| compound | functional | remark | electron barrier [eV] |
|---|---|---|---|
| Fm-3m Rh(111) contact to Pnma LaLuO3(111) | ML-r2SCAN+rVV10 with HSE06 band edges | this method failed a lab check | 3.80 |
| P63/mmc NbSe2(0001) contact to Fm-3m MnS(100) | ML-r2SCAN+rVV10 with HSE06 band edges | this method failed a lab check | 2.29 |
| Pnma SrNbO3(100) contact to P-4m2 AlInP2(100) [zincblende (110)] | ML-r2SCAN+rVV10 with HSE06 band edges | this method failed a lab check | 0.88 |
| P-3m1 PtSe2(0001) on P3121 AlPO4(0001) | ML-r2SCAN+rVV10 with HSE06 band edges | this method failed a lab check | 4.24 |